Machine-learning estimates for real and hypothetical materials (not calculations).

With an ML model of a dielectric-dependent hybrid with spin–orbit coupling, we obtain for La0.5Y0.5Al0.75In0.25O3/SrSnO3 on a (001) CaZrO3 substrate (remark: this method failed a lab check) a valence band offset ΔE_v (positive if lower in the second layer) of 0.56 eV. With an ML model of a dielectric-dependent hybrid with spin–orbit coupling, we obtain for β-Al0.75In0.25GaO3/β-AlGaO3 on a (001) β-Al0.75Ga1.25O3 substrate (remark: this method failed a lab check) a valence band offset ΔE_v (positive if lower in the second layer) of 0.13 eV. With an ML model of a dielectric-dependent hybrid with spin–orbit coupling, we obtain for AgNbO3/Sr0.5Pb0.5SnO3 on a (001) YInO3 substrate (remark: this method failed a lab check) a valence band offset ΔE_v (positive if lower in the second layer) of 0.24 eV. Calculations on LaIn0.5Y0.5O3/SrZr0.25Hf0.75O3 on a (001) SrHfO3 substrate with an ML model of a dielectric-dependent hybrid with spin–orbit coupling (remark: this method failed a lab check) yield a valence band offset ΔE_v (positive if lower in the second layer) of 0.54 eV. Calculations on β-Al1.25In0.25Ga0.5O3/β-(Al0.375Ga0.625)2O3 on a (001) β-Ga2O3 substrate with an ML model of a dielectric-dependent hybrid with spin–orbit coupling (remark: this method failed a lab check) yield a valence band offset ΔE_v (positive if lower in the second layer) of -0.16 eV. With an ML model of a dielectric-dependent hybrid with spin–orbit coupling, we obtain for LaAlO3/BaSnO3 on La0.5Y0.5Ga0.75In0.25O3(001) (remark: this method failed a lab check) a valence band offset ΔE_v (positive if lower in the second layer) of 0.70 eV. With an ML model of a dielectric-dependent hybrid with spin–orbit coupling, we obtain for PbHfO3/CaSnO3 on a (001) La0.5Bi0.5Al0.75Sc0.25O3 substrate (remark: this method failed a lab check) a valence band offset ΔE_v (positive if lower in the second layer) of 1.77 eV. Calculations on Ca0.5Pb0.5HfO3/K0.5Na0.5Ta0.75Nb0.25O3 on Ba0.5Sr0.5Zr0.25Hf0.75O3(001) with an ML model of a dielectric-dependent hybrid with spin–orbit coupling (remark: this method failed a lab check) yield a valence band offset ΔE_v (positive if lower in the second layer) of 0.66 eV. Calculations on Y0.5Bi0.5Ga0.25Lu0.75O3/PbGeO3 on a (001) SrTiO3 substrate with an ML model of a dielectric-dependent hybrid with spin–orbit coupling (remark: this method failed a lab check) yield a valence band offset ΔE_v (positive if lower in the second layer) of 0.34 eV. With an ML model of a dielectric-dependent hybrid with spin–orbit coupling, we obtain for BaTiO3/NaSbO3 on a (001) La0.5Y0.5Ga0.25Sc0.75O3 substrate (remark: this method failed a lab check) a valence band offset ΔE_v (positive if lower in the second layer) of 0.95 eV. With an ML model of a dielectric-dependent hybrid with spin–orbit coupling, we obtain for LaAl0.75Sc0.25O3/Ba0.5Ca0.5SnO3 on a (001) BiScO3 substrate (remark: this method failed a lab check) a valence band offset ΔE_v (positive if lower in the second layer) of 0.75 eV. With an ML model of a dielectric-dependent hybrid with spin–orbit coupling, we obtain for PbHfO3/BiScO3 on a (001) LaInO3 substrate (remark: this method failed a lab check) a valence band offset ΔE_v (positive if lower in the second layer) of 0.14 eV. Calculations on β-Al1.5Ga0.5O3/β-Al0.75Ga1.25O3 on β-Al0.25Ga1.75O3(−201) with an ML model of a dielectric-dependent hybrid with spin–orbit coupling (remark: this method failed a lab check) yield a valence band offset ΔE_v (positive if lower in the second layer) of -0.25 eV. Calculations on SrZr0.25Hf0.75O3/SrHf0.25Ti0.75O3 on a (001) PbSn0.5Ti0.5O3 substrate with an ML model of a dielectric-dependent hybrid with spin–orbit coupling (remark: this method failed a lab check) yield a valence band offset ΔE_v (positive if lower in the second layer) of -0.55 eV. Calculations on β-Al0.75In0.25GaO3/β-Al0.5In0.25Ga1.25O3 on a (010) β-Ga2O3 substrate with an ML model of a dielectric-dependent hybrid with spin–orbit coupling (remark: this method failed a lab check) yield a valence band offset ΔE_v (positive if lower in the second layer) of -0.08 eV. With an ML model of a dielectric-dependent hybrid with spin–orbit coupling, we obtain for SrSnO3/CaSnO3 on a (001) BaGeO3 substrate (remark: this method failed a lab check) a valence band offset ΔE_v (positive if lower in the second layer) of 0.08 eV. With an ML model of a dielectric-dependent hybrid with spin–orbit coupling, we obtain for YLuO3/SrHfO3 on a (001) KTa0.75Sb0.25O3 substrate (remark: this method failed a lab check) a valence band offset ΔE_v (positive if lower in the second layer) of 0.92 eV. With an ML model of a dielectric-dependent hybrid with spin–orbit coupling, we obtain for β-Al1.25In0.5Ga0.25O3/β-Al0.5In0.5GaO3 on a (001) β-Ga2O3 substrate (remark: this method failed a lab check) a valence band offset ΔE_v (positive if lower in the second layer) of -0.35 eV. Calculations on CaTiO3/SrSnO3 on a (001) Sr0.5Pb0.5SnO3 substrate with an ML model of a dielectric-dependent hybrid with spin–orbit coupling (remark: this method failed a lab check) yield a valence band offset ΔE_v (positive if lower in the second layer) of 0.85 eV. With an ML model of a dielectric-dependent hybrid with spin–orbit coupling, we obtain for KTa0.75Nb0.25O3/BaSnO3 on LaInO3(001) (remark: this method failed a lab check) a valence band offset ΔE_v (positive if lower in the second layer) of 0.47 eV. Calculations on K0.5Ag0.5Ta0.5Nb0.5O3/Sr0.5Pb0.5TiO3 on a (001) SrTiO3 substrate with an ML model of a dielectric-dependent hybrid with spin–orbit coupling (remark: this method failed a lab check) yield a valence band offset ΔE_v (positive if lower in the second layer) of -0.76 eV. Calculations on YScO3/KTa0.5Nb0.5O3 on a (001) KTaO3 substrate with an ML model of a dielectric-dependent hybrid with spin–orbit coupling (remark: this method failed a lab check) yield a valence band offset ΔE_v (positive if lower in the second layer) of -0.08 eV. Calculations on PbZr0.5Hf0.5O3/Ba0.5Pb0.5Hf0.5Ti0.5O3 on a (001) SrZr0.5Hf0.5O3 substrate with an ML model of a dielectric-dependent hybrid with spin–orbit coupling (remark: this method failed a lab check) yield a valence band offset ΔE_v (positive if lower in the second layer) of 0.35 eV. With an ML model of a dielectric-dependent hybrid with spin–orbit coupling, we obtain for KNb0.75Sb0.25O3/K0.5Na0.5NbO3 on KTaO3(001) (remark: this method failed a lab check) a valence band offset ΔE_v (positive if lower in the second layer) of -0.27 eV. Calculations on Ba0.5Sr0.5Zr0.25Ge0.75O3/AgTa0.5Sb0.5O3 on a (001) LSAT substrate with an ML model of a dielectric-dependent hybrid with spin–orbit coupling (remark: this method failed a lab check) yield a valence band offset ΔE_v (positive if lower in the second layer) of -0.43 eV. With an ML model of a dielectric-dependent hybrid with spin–orbit coupling, we obtain for β-Al0.5Gd0.5GaO3/β-Al0.25In0.5Ga1.25O3 on a (010) β-Al0.75In0.5Ga0.75O3 substrate (remark: this method failed a lab check) a valence band offset ΔE_v (positive if lower in the second layer) of 0.05 eV. Calculations on Ca0.5Pb0.5SnO3/Ba0.5Sr0.5HfO3 on a (001) BiScO3 substrate with an ML model of a dielectric-dependent hybrid with spin–orbit coupling (remark: this method failed a lab check) yield a valence band offset ΔE_v (positive if lower in the second layer) of 1.17 eV. With an ML model of a dielectric-dependent hybrid with spin–orbit coupling, we obtain for β-Al0.75In0.5Ga0.75O3/β-Al1.25In0.25Ga0.5O3 on β-Al1.5In0.25Ga0.25O3(001) (remark: this method failed a lab check) a valence band offset ΔE_v (positive if lower in the second layer) of 0.38 eV. Calculations on β-Ga2O3/β-AlIn0.25Ga0.75O3 on β-Al1.25In0.5Ga0.25O3(001) with an ML model of a dielectric-dependent hybrid with spin–orbit coupling (remark: this method failed a lab check) yield a valence band offset ΔE_v (positive if lower in the second layer) of 0.15 eV. Calculations on AgNbO3/KTa0.5Nb0.5O3 on a (001) SrTiO3 substrate with an ML model of a dielectric-dependent hybrid with spin–orbit coupling (remark: this method failed a lab check) yield a valence band offset ΔE_v (positive if lower in the second layer) of 0.97 eV. Calculations on β-Ga2O3/β-AlIn0.25Ga0.75O3 on a (010) β-Al0.5Ga1.5O3 substrate with an ML model of a dielectric-dependent hybrid with spin–orbit coupling (remark: this method failed a lab check) yield a valence band offset ΔE_v (positive if lower in the second layer) of 0.06 eV. Calculations on Ba0.5Pb0.5Hf0.75Ge0.25O3/KTaO3 on a (001) SrZr0.5Ti0.5O3 substrate with an ML model of a dielectric-dependent hybrid with spin–orbit coupling (remark: this method failed a lab check) yield a valence band offset ΔE_v (positive if lower in the second layer) of 0.60 eV.